orthorhombic ordered GeSe0.5S0.5 in Pmn21, V(S)⁰, S-rich; ML-DFT-r2SCAN; defect formation energy: 2.39 eV
rhombohedral MgSnSe2 in R-3m, V(Se); ML-DFT-HSE06 (remark: further charges may be stable); E(0/1-) - E_VBM: 0.50 eV